Predictions of a model fitted to DFT for known or invented materials (not first-principles results):

Task: estimate the ML model of an optimally tuned hybrid with spin-orbit coupling result for tetragonal Li<sub>2</sub>YNpF<sub>8</sub> [I-4].
Answer: predicted VBM–CBM gap 6.49 eV

Task: estimate the ML-HSE result for monoclinic Na<sub>2</sub>MgSb<sub>4</sub>S<sub>10</sub> [P2<sub>1</sub>].
Answer: predicted VBM–CBM gap 2.11 eV

Task: estimate the ML-HSE result for rhombohedral La<sub>6</sub>YBiO<sub>12</sub> [R-3].
Answer: predicted VBM–CBM gap 4.20 eV

Q: What does ML-HSE give for MgIn4Co2Se2O14 [R3]?
A: The predicted VBM–CBM gap is 3.10 eV.

Task: estimate the ML-HSE result for orthorhombic NiGa<sub>2</sub>Te<sub>4</sub> [Ama2].
Answer: predicted VBM–CBM gap 0.84 eV

Q: What does ML-HSE give for triclinic HgTi<sub>12</sub>N<sub>6</sub>H<sub>8</sub>Cl<sub>2</sub> [P-1]?
A: The predicted VBM–CBM gap is 0.00 eV.

Task: estimate the ML-HSE result for orthorhombic LaMgTa<sub>2</sub>N<sub>5</sub> [Cmcm].
Answer: predicted VBM–CBM gap 1.11 eV

Task: estimate the ML-HSE result for rhombohedral Ta<sub>12</sub>Al<sub>3</sub>CoNiP<sub>7</sub> [R3m].
Answer: predicted VBM–CBM gap 0.00 eV

Q: What does ML-HSE give for cubic Cu<sub>4</sub>InAl [F-43m]?
A: The predicted VBM–CBM gap is 0.00 eV.

Task: estimate the ML-HSE result for orthorhombic CdZn<sub>2</sub>S<sub>3</sub> [Cmc2<sub>1</sub>].
Answer: predicted VBM–CBM gap 2.92 eV

Q: What does ML-HSE give for monoclinic BaSr<sub>2</sub>GaO<sub>4</sub>F [C2/c]?
A: The predicted VBM–CBM gap is 5.74 eV.

Task: estimate the ML-HSE06+D3 result for trigonal GeY<sub>4</sub>Te<sub>6</sub>S [P-3m1].
Answer: predicted VBM–CBM gap 1.35 eV

Task: estimate the ML-HSE result for cubic Ac<sub>4</sub>SiS<sub>8</sub> [F-43m].
Answer: predicted VBM–CBM gap 2.58 eV

Q: What does ML-HSE give for triclinic SrRuTeO<sub>6</sub> [P-1]?
A: The predicted VBM–CBM gap is 2.28 eV.

Q: What does ML-DD-r²SCANH with spin-orbit coupling give for NaPaO3 [Pm-3m]?
A: The predicted VBM–CBM gap is 5.53 eV.

Q: What does ML-HSE give for trigonal Li<sub>2</sub>AlH<sub>6</sub>N<sub>3</sub> [P3m1]?
A: The predicted VBM–CBM gap is 4.62 eV.

Q: What does ML-HSE give for monoclinic CoGaO<sub>3</sub> [C2/m]?
A: The predicted VBM–CBM gap is 3.68 eV.

Task: estimate the ML-HSE result for tetragonal AgAl<sub>5</sub>Se<sub>8</sub> [P-42m].
Answer: predicted VBM–CBM gap 2.28 eV

Task: estimate the ML-HSE result for orthorhombic KCs<sub>2</sub>Cl<sub>3</sub> [Immm].
Answer: predicted VBM–CBM gap 6.26 eV

Q: What does ML-HSE give for tetragonal Sc<sub>3</sub>B<sub>2</sub>Ru<sub>2</sub>RhW<sub>8</sub> [I4/mmm]?
A: The predicted VBM–CBM gap is 0.00 eV.

Task: estimate the ML-HSE result for monoclinic Eu<sub>2</sub>Ge<sub>3</sub>Rh<sub>2</sub>F<sub>20</sub> [C2/m].
Answer: predicted VBM–CBM gap 0.27 eV

Task: estimate the ML-G0W0 with spin-orbit coupling result for monoclinic C<sub>2</sub>H<sub>6</sub>BaN<sub>8</sub>O<sub>4</sub> [C2/c].
Answer: predicted VBM–CBM gap 6.76 eV

Task: estimate the ML-HSE result for monoclinic Ba<sub>3</sub>SrPa<sub>2</sub>O<sub>9</sub> [C2].
Answer: predicted VBM–CBM gap 5.25 eV

Task: estimate the ML-HSE result for LiSrMgSiN3 [C2/m].
Answer: predicted VBM–CBM gap 3.87 eV

Task: estimate the ML-HSE result for tetragonal AgAuGa<sub>2</sub>S<sub>4</sub> [I-4].
Answer: predicted VBM–CBM gap 1.62 eV

Task: estimate the ML-HSE result for rhombohedral La<sub>12</sub>Bi<sub>6</sub>Te<sub>9</sub>As<sub>3</sub>P<sub>2</sub> [R-3m].
Answer: predicted VBM–CBM gap 0.00 eV

Task: estimate the ML-HSE result for Zr4AgN2 [Cmcm].
Answer: predicted VBM–CBM gap 0.00 eV

Task: estimate the ML-evGW0 result for trigonal MgBi<sub>2</sub>O<sub>6</sub> [P-31m].
Answer: predicted VBM–CBM gap 2.36 eV

Task: estimate the ML-HSE result for Mn2NbTe3 [P21/m].
Answer: predicted VBM–CBM gap 0.00 eV

Q: What does ML-GW (G0W0 from r²SCAN) give for triclinic Ba<sub>6</sub>PrHf<sub>4</sub>Np<sub>2</sub>NO<sub>22</sub> [P-1] (remark: 4f levels left out)?
A: The predicted VBM–CBM gap is 2.69 eV.

Q: What does ML-HSE give for trigonal Ba<sub>2</sub>ZrTe<sub>3</sub>Pb<sub>5</sub>O<sub>15</sub> [P-3m1]?
A: The predicted VBM–CBM gap is 3.23 eV.

Task: estimate the ML-HSE result for AgHfO(AsO4) [C2/c].
Answer: predicted VBM–CBM gap 3.65 eV